Surrogate-model predictions for known or invented materials (not first-principles results)

[ML-r2SCAN with HSE06 band edges] LaB6/InAlAs2 (001) interface (remark: this method failed a lab check): Schottky barrier Φn = 0.41 eV